Estimated by a model fitted to DFT

surrogate r2SCAN+rVV10 predicts that Ni(111) on NaTaO3(001) (orthorhombic perovskite structure) (remark: this method failed a lab check: a work of adhesion's change between two substrates) has an ideal work of separation (W_sep) of 1.24 J/m^2.
surrogate r2SCAN+rVV10 predicts that cubic Sc3InN(110)/cubic CoSi(110) has a separation work of 3.16 J/m^2.
surrogate r2SCAN+rVV10 gives CsCl-type HoMg(110)/monoclinic BiVO4(010) (remark: this method failed a lab check: work of separation) a separation work of 3.28 J/m^2.
surrogate r2SCAN+rVV10 predicts that I4/mmm NbPd3(112) on Pm-3m TbMg(111) has a separation work of 3.07 J/m^2.
surrogate r2SCAN+rVV10 predicts that orthorhombic PtGe(001)/hexagonal VB2(10-12) has a separation work of 3.32 J/m^2.
surrogate r2SCAN+rVV10 predicts that I4/mmm La2O2Te(101) on I41/amd ScVO4(100) has a separation work of 0.69 J/m^2.
surrogate r2SCAN+rVV10 predicts that rock-salt NiO(100)/tetragonal BaTe3(001) has a separation work of 0.54 J/m^2.
surrogate r2SCAN+rVV10 predicts that Pm-3m AuZn(100) on Pm-3n Nb3Au(100) has a separation work of 3.63 J/m^2.
surrogate r2SCAN+rVV10 gives NaCl-type ErAs(100)/tetragonal Sn(110) a separation work of 0.88 J/m^2.
surrogate r2SCAN+rVV10 gives Pmmn Cu3Sn(100) on Pm-3m SrTl(111) a separation work of 1.68 J/m^2.
surrogate r2SCAN+rVV10 gives cubic TiC(100)/trigonal Sb2Te(0001) a separation work of 0.67 J/m^2.
surrogate r2SCAN+rVV10 gives I4/mmm Gd2BiO2(001) on I4/mcm AgAuF4(100) (remark: this method failed a lab check: work of separation) a separation work of 5.88 J/m^2.
surrogate r2SCAN+rVV10 gives La(111) deposited on IrO2(110) (remark: this method has passed no lab check, and failed one on pairs that react) an ideal work of separation (W_sep) of 5.07 J/m^2.
surrogate r2SCAN+rVV10 predicts that pyrite CuS2(110)/cubic Ba2MgWO6(110) (remark: this method failed a lab check: work of separation) has a separation work of 0.72 J/m^2.
surrogate r2SCAN+rVV10 predicts that hexagonal Ti(0001)/B2 NdCd(111) has a separation work of 2.77 J/m^2.
surrogate r2SCAN+rVV10 gives Co(0001) deposited on WB(112) (remark: this method has passed no lab check, and failed one on pairs that react) an ideal work of separation (W_sep) of 4.32 J/m^2.
surrogate r2SCAN+rVV10 gives tetragonal BiOI(001)/orthorhombic Sb2Se3(101) a separation work of 0.17 J/m^2.
surrogate r2SCAN+rVV10 predicts that tetragonal Zr2Si(211)/tetragonal Zr3Te(110) has a separation work of 3.53 J/m^2.
surrogate r2SCAN+rVV10 gives Pm-3m LaMg(110) on I41/amd BaCu2O2(001) (remark: this method failed a lab check: work of separation) a separation work of 2.1 J/m^2.
surrogate r2SCAN+rVV10 predicts that I-42d AgAlS2(110) on Pnma LaAsTe(001) has a separation work of 0.77 J/m^2.
surrogate r2SCAN+rVV10 gives I4/mcm Hf2Ge(112) on I41/amd YSi2(103) a separation work of 2.71 J/m^2.
surrogate r2SCAN+rVV10 gives cubic TiW(111) [bcc (111)]/tetragonal TaAs(101) a separation work of 3.76 J/m^2.
surrogate r2SCAN+rVV10 predicts that P63/mmc PtSb(10-11) on F-43m CdTe(100) (remark: this method failed a lab check: work of separation) has a separation work of 0.96 J/m^2.
surrogate r2SCAN+rVV10 gives Sr(001) deposited on NiSi(011) (remark: this method has passed no lab check, and failed one on pairs that react) an ideal work of separation (W_sep) of 2.24 J/m^2.